These calculated values have been blurred a little, so none is exact.

The value we adopt for the approximate r2SCAN transition level above valence band (-2/-4) of Hf vacancy in HfO2 (Pca21) (remark: v_Hf(-4) may not be converged; v_Hf can rearrange into a lower defect) is about 1.20 eV.
Checked the approximate HSE06 transition level above valence band (+2/+1) for the F-Mg pair (F(O)–Mg(Al)) in rhombohedral lanthanum aluminate and got -0.11 eV.
Modelling the Hf-vacancy pair (Hf(Zr)–V(O)) in monoclinic zirconia (P2₁/c, #14) (remark: at or just beyond a band edge in HSE06) with approximate r2SCAN, one finds that the transition level above valence band (-1/-2) is about 4.27 eV.
What does approximate HSE06 give for the transition level above valence band (-1/-2) of the Ti-Zr pair (Ti(Al)–Zr(Al)) in wurtzite aluminum nitride (P6₃mc, #186)? about 5.35 eV.
With exchange and correlation described by approximate HSE06, the transition level above valence band (0/-1) for B on Ge's site in α-quartz GeO2 (P3121) is 1.69 eV.
In the approximate HSE06 description of the Sc-vacancy pair (Sc(Mg)–V(O)) in B1 magnesium oxide, the transition level above valence band (+3/+2) is 2.08 eV.
Approximate r2SCAN transition level above valence band (+4/+3) for the Nb-N pair (Nb(Hf)–Nᵢ) in monoclinic hafnium oxide (P2₁/c, #14) (remark: Nb_Hf–N_i can rearrange into a lower defect): 0.59 eV.
For a system consisting of C at the O position in ordered Hf₀.₅Zr₀.₅O₂ (Pc, #7, atomically ordered alloy), the approximate HSE06 transition level above valence band (+3/+2) is 2.67 eV.
The approximate PBE0 functional places the transition level above valence band (-1/-2) for Ca on Y's site next to N on O's site in cubic Y2O3 (Ia-3) at about 3.45 eV.
